Surrogate-model predictions

| Crystal | Space group | System | Functional | Pairing energy (p-type limit, EF = Ev, > 0 is attractive) [eV] |
|---|---|---|---|---|
| 4H-silicon carbide | P63mc, #186 | O_i–Mg_C center | ML-HSE | 1.88 |